Values estimated by a neural network.

ML-r2SCAN+rVV10 gives amorphous Ga37Sb10Se28Te25 (remark: a learned potential made the glass) a per-atom formation energy of -0.4 eV/atom.
ML-r2SCAN+rVV10 gives amorphous La49Al41Ge10 oxide (remark: a learned potential made the glass) a per-atom formation energy of -3.4 eV/atom.
ML-r2SCAN+rVV10 predicts that amorphous Al65Ta21La14 oxide (remark: a learned potential made the glass) has a per-atom formation energy of -3.3 eV/atom.
ML-r2SCAN+rVV10 predicts that a-Al0.57Si0.22Y0.21OxNy (N/(N+O) = 0.5) (remark: a learned potential made the glass) has a per-atom formation energy of -2.3 eV/atom.
ML-DFT-r2SCAN predicts that Fe67P24Si9 amorphous alloy (remark: a learned potential made the glass) has a per-atom formation energy of -0.2 eV/atom.
ML-r2SCAN+rVV10 predicts that a-Ge20P19Se17Zr44 (remark: a learned potential made the glass) has a per-atom formation energy of -1.0 eV/atom.
ML-r2SCAN+rVV10 predicts that a-In2O3-K2O-Ga2O3 (38 mol% K2O and 12 mol% Ga2O3, balance In2O3) (remark: a learned potential made the glass) has a per-atom formation energy of -1.8 eV/atom.
ML-DFT-r2SCAN predicts that Al21Ti79 amorphous alloy (remark: a learned potential made the glass) has a per-atom formation energy of -0.1 eV/atom.
ML-r2SCAN+rVV10 gives amorphous C43Pb43Se14 (remark: a learned potential made the glass) a per-atom formation energy of -0.2 eV/atom.
ML-r2SCAN+rVV10 gives a-Al0.47Si0.43B0.1OxNy (N/(N+O) = 0.52) (remark: a learned potential made the glass) a per-atom formation energy of -2.0 eV/atom.
ML-r2SCAN+rVV10 predicts that amorphous Zr70Sb6Se24 (remark: a learned potential made the glass) has a per-atom formation energy of -0.8 eV/atom.
ML-r2SCAN+rVV10 gives a-Si0.92Zr0.08OxNy (N/(N+O) = 0.22) (remark: a learned potential made the glass) a per-atom formation energy of -2.5 eV/atom.
ML-r2SCAN+rVV10 gives a-TeO2-Al2O3-Bi2O3 (22.6 mol% Al2O3 and 14.4 mol% Bi2O3, balance TeO2) (remark: a learned potential made the glass) a per-atom formation energy of -1.8 eV/atom.
ML-r2SCAN+rVV10 predicts that amorphous In19S81 (remark: a learned potential made the glass) has a per-atom formation energy of -0.2 eV/atom.
ML-r2SCAN+rVV10 predicts that amorphous Si67Mo33 oxynitride with 17% N (remark: a learned potential made the glass) has a per-atom formation energy of -2.4 eV/atom.
ML-r2SCAN+rVV10 gives a-P0.93Al0.07OxNy (N/(N+O) = 0.57) (remark: a learned potential made the glass) a per-atom formation energy of -1.4 eV/atom.
ML-r2SCAN+rVV10 gives a-HfO2-WO3-Y2O3 (30.1 mol% WO3 and 3.6 mol% Y2O3, balance HfO2) (remark: a learned potential made the glass) a per-atom formation energy of -3.2 eV/atom.
ML-r2SCAN+rVV10 gives amorphous Cr88Zr12 oxide (remark: a learned potential made the glass) a per-atom formation energy of -2.2 eV/atom.
ML-r2SCAN+rVV10 predicts that amorphous In65Fe28Ge7 oxide (remark: a learned potential made the glass) has a per-atom formation energy of -1.9 eV/atom.
ML-r2SCAN+rVV10 predicts that amorphous W85Ag15 oxide (remark: a learned potential made the glass) has a per-atom formation energy of -2.2 eV/atom.
ML-r2SCAN+rVV10 predicts that amorphous Hf55Ba35Cu10 oxide (remark: a learned potential made the glass) has a per-atom formation energy of -3.4 eV/atom.
ML-r2SCAN+rVV10 predicts that a-Hf7Se79Si14 (remark: a learned potential made the glass) has a per-atom formation energy of -0.3 eV/atom.
ML-r2SCAN+rVV10 predicts that amorphous Al72Si17Nb11 oxide (remark: a learned potential made the glass) has a per-atom formation energy of -3.1 eV/atom.
ML-DFT-r2SCAN predicts that Co59Sr31W10 amorphous alloy (remark: a learned potential made the glass) has a per-atom formation energy of 0.2 eV/atom.